formula; space group; method; remark; predicted band gap [eV]
GdYIn4NiAu; P3; ML-r2SCAN; -; 0.00
BiAs2O6F; P21/m; ML-r2SCAN+rVV10; -; 3.44
Mn4AuS8; F-43m; ML-r2SCAN+rVV10; -; 0.00
hexagonal Dy2O3; -; ML-r2SCAN; 4f levels left out; 4.74